monoclinic Pr2CoIrO6 (P21/c) was studied in ML-PBEsol+U, where its static relative permittivity equals 20.2.

Within ML-r2SCAN, orthorhombic NiZn(AsO4)(OH) (P212121) is found to have a static relative permittivity of 8.2.

tetragonal Cs2MgF4 (I4/mmm) was studied in ML-r2SCAN, where its static relative permittivity equals 6.7.

orthorhombic Be3AlAsTe3 (Pmn21) was studied in ML-HSEsol, where its static relative permittivity equals 8.7.

Within ML-r2SCAN, trigonal Ag2ScFeO4 (P-3m1) is found to have a static relative permittivity of 14.3.

CsClF4 (Immm) was studied in ML-r2SCAN, where its static relative permittivity equals 6.18.

monoclinic NiTiMoO6 (P2/c) was studied in ML-r²SCAN+U and HSE06, where its static relative permittivity equals 27.2.

H4C7SeN8Cl4O4 (P-1) was studied in ML-r²SCAN and HSE06, where its static relative permittivity equals 4.59.

Within ML-r²SCAN+U, with HSE06's ε∞, TaCrO4 (P3m1) is found to have a static relative permittivity of 21.5.

orthorhombic lithium orthoarsenate (Pnma) was studied in ML-r2SCAN, where its static relative permittivity equals 5.54.

monoclinic YBiTe3 (P21/m) was studied in ML-HSEsol, where its static relative permittivity equals 23.2.

monoclinic LiAs3O8 (C2/m) was studied in ML-r2SCAN, where its static relative permittivity equals 13.2.